Formula	Symmetry	Theory	Im ε_inter at ħω = 1 eV
Ba4GaNb3Si12	Im-3m	ML-r2SCAN meta-GGA	25.4
Ba2Zn17	R-3m	ML-r2SCAN meta-GGA	53.9
MgBa4Au	F-43m	ML-r2SCAN meta-GGA	31.1
Al2InCu6SbPd5	C2/m	ML-r2SCAN meta-GGA	32.5
KFe12Ge6	P-62m	ML-r2SCAN meta-GGA	31.5
Pd3Zn2Al	P-3m1	ML-r2SCAN meta-GGA	3.82
Nb5B2Bi	I4/mcm	ML-r2SCAN meta-GGA	42.3
Na8GaSi16W7	Fddd	ML-r2SCAN meta-GGA	12.9